Estimated by a model fitted to DFT

wurtzite zinc oxide, defect pair of substitutional As on the O site and substitutional Se on the O site | estimated HSE06 (remark: shallow levels aren't counted) | acceptor ionization energy (0/1-): 1.84 eV
o-hafnium oxide (Pca2₁), defect pair of substitutional Li on the Hf site and a Hf vacancy defect | estimated HSE06 (remark: shallow levels aren't counted) | acceptor ionization energy (0/1-): 1.12 eV
Si₂N₂O (disilicon dinitride oxide) (Cmc2₁), defect pair of substitutional Se on the N site and substitutional Se on the N site | ML-estimated HSE06 (remark: shallow levels aren't counted) | transition level ε(2+/0) measured from the VBM: 4.03 eV
zinc-blende SiGe (F-43m), Ga on Si's site next to O on Si's site, an ordered alloy | ML-estimated HSE06 (remark: shallow levels aren't counted) | acceptor ionization energy (0/1-): 0.65 eV
alpha-alumina, defect pair of substitutional In on the Al site and substitutional Y on the Al site | estimated HSE06 (remark: shallow levels aren't counted) | transition level ε(0/2-) measured from the VBM: 7.5 eV
tungstenite (tungsten disulfide) (P6₃/mmc), defect pair of substitutional N on the S site and substitutional Ni on the W site | estimated HSE06 (remark: shallow levels aren't counted) | acceptor ionization energy (0/1-): 0.26 eV
wurtzite gallium nitride, defect pair of substitutional Ta on the Ga site and the Mn interstitial | ML-HSE06 (remark: shallow levels aren't counted) | transition level ε(1+/0) measured from the VBM: 2.87 eV
4H-silicon carbide, defect pair of the F interstitial and the Li interstitial | ML-predicted HSE06 (remark: shallow levels aren't counted) | transition level ε(2+/0) measured from the VBM: 0.56 eV